Approximate values from a learned model

Compound	Symmetry	Method	Shear elastic modulus [GPa]
monoclinic W2Pd9	C2/m	ML-r2SCAN	87